ML-r2SCAN+rVV10 predicts that a-Ga₂₃Sb₃₁Se₂₆Te₂₀ (remark: a learned potential made the glass) has a formation energy of -0.25 eV/atom.
ML-DFT (r2SCAN) predicts that BaPt₂SnP (P4/nmm, #129) has an energy of formation of -0.87 eV per atom.